Machine-learning estimates, not calculations

{"compound": "4H-SiC", "space_group": "P63mc", "system": "Ni on C's site next to S on C's site", "method": "ML-predicted HSE06", "binding energy (positive if they attract) (Ni_C(-2) + S_C(+1) → Ni_C–S_C(-1)) [eV]": 1.3}
{"compound": "monoclinic ZrO2", "space_group": "P2_1/c", "system": "Sc_Zr–In_Zr pair", "method": "surrogate HSE06", "binding energy (positive if they attract) (between neutral defects) [eV]": 1.02}
{"compound": "BN", "space_group": "F-43m", "system": "K_B–C_N pair", "method": "ML-predicted HSE06", "binding energy (positive if they attract) (C_N(+1) + K_B(+2) → C_N–K_B(+3)) [eV]": 2.71}
{"compound": "β-Ga2O3", "space_group": "C2/m", "system": "Y_Ga–In_Ga pair", "method": "ML-HSE06", "binding energy (positive if they attract) (between neutral defects) [eV]": -0.02}
{"compound": "zinc blende SiGe", "space_group": "F-43m", "system": "Sc_Ge–As_Si pair, an ordered alloy", "method": "estimated HSE06", "binding energy (positive if they attract) (Fermi level at the valence band's top) [eV]": 0.8}
{"compound": "2H-MoS2", "system": "v_S–Mg_Mo pair", "method": "ML-HSE06", "remark": "shallow levels aren't counted", "transition level above valence band (-1/-2) [eV]": 0.93}
{"compound": "HfZrO4", "space_group": "Pc", "system": "Zr_i–Na_Zr pair, an ordered alloy", "method": "ML-HSE06", "binding energy (positive if they attract) (Fermi level at mid-gap) [eV]": 3.31}
{"compound": "α-Al2O3", "space_group": "R-3c", "system": "Cu_i–Fe_Al pair", "method": "surrogate HSE06", "remark": "shallow levels aren't counted", "transition level above valence band (0/-1) [eV]": 6.66}